These calculated values have been blurred a little, so none is exact

## θ-Al2O3 (C2/m), Mg on Al's site next to a vacancy of Al
approximate HSE results
remark: Mg_Al–v_Al(-4) may not be converged; Mg_Al–v_Al can rearrange into a lower defect; v_Al(-3) may not be converged
binding energy of the complex (> 0 is attractive) for Mg_{Al}^- + V_{Al}^3- ⇌ (Mg_{Al}-V_{Al})^4-: -0.91 eV

## monoclinic HfO2 (P21/c), Ca on Hf's site next to interstitial Cu
approximate HSE results
binding energy of the complex (> 0 is attractive) for Ca_{Hf}^- + Cu_{i}^2+ ⇌ (Ca_{Hf}-Cu_{i})^+: 1.53 eV